Estimated by a model fitted to DFT

Compound, System, Theory, Remark, Result
polar orthorhombic HfO2, complex of I at a site normally held by O and W on the Hf sublattice at nearest-neighbour separation, ML-estimated HSE06, shallow levels aren't counted, ε(-1/-2) − E_V 4.77 eV
α-Al2O3, first-neighbour pair formed by one Ti atom in place of a host Al atom and the Ni interstitial, estimated HSE06, shallow levels aren't counted, 0/-1 thermodynamic level (from VBM) 6.08 eV